# Predictions of a model fitted to DFT for possibly hypothetical materials (not first-principles results)

ML-HSE06 + SOC predicts that an In₀.₁₂₅Ga₀.₈₇₅As₀.₄₃₇₅Sb₀.₅₆₂₅/In₀.₃₁₂₅Al₀.₂₅Ga₀.₄₃₇₅As heterostructure, coherently strained to (001)-oriented In₀.₆₂₅Al₀.₃₇₅As (remark: this method failed a lab check) has a hole barrier from In₀.₁₂₅Ga₀.₈₇₅As₀.₄₃₇₅Sb₀.₅₆₂₅ into In₀.₃₁₂₅Al₀.₂₅Ga₀.₄₃₇₅As of 0.48 eV.

ML-DFT-HSE06 gives hexagonal AuLaAs [P6₃/mmc] a predicted energy band gap of 0.00 eV.